Estimated by a model fitted to DFT

1. rhombohedral RbYS2(0001)/rhombohedral BaTiF6(11-20) junction: ML-estimated r2SCAN+rVV10 interface separation energy 0.3 J/m2
2. P4/mmm NbIr(101) on Im-3m Na(110): ML-estimated r2SCAN+rVV10 interface separation energy 1.4 J/m2
3. Fm-3m Rh2P(110) on P63/mmc Be(10-11): ML-estimated r2SCAN+rVV10 interface separation energy 3.5 J/m2
4. Pnma NiGe(101) on P4/mmm FeNi(101): ML-estimated r2SCAN+rVV10 interface separation energy 3.5 J/m2
5. Tl(0001) on Al2O3(100) (β-gallia structure): ML-estimated r2SCAN+rVV10 (remark: this method failed a lab check: a work of adhesion's change between two substrates) work of interfacial separation per unit area 0.5 J/m2
6. tetragonal TaAs(001)/hexagonal Nb3Se4(11-20) junction: ML-estimated r2SCAN+rVV10 interface separation energy 1.7 J/m2
7. P63/mmc Mg(10-10) on Fm-3m SnF3(111): ML-estimated r2SCAN+rVV10 (remark: this method failed a lab check: work of separation) interface separation energy 1.4 J/m2
8. tetragonal MgH2(110)/orthorhombic Ba3P4(010) junction: ML-estimated r2SCAN+rVV10 interface separation energy 0.6 J/m2